Rough figures, taken from calculations and perturbed at random

According to approximate HSE06, Sc on Hf's site next to Si on Hf's site in HfO2 [Pca21] (remark: the host may rearrange around Sc_Hf–Si_Hf(+1); the host may rearrange around Sc_Hf–Si_Hf(+2)) has a (2+/+) double donor level above the valence band of 0.65 eV.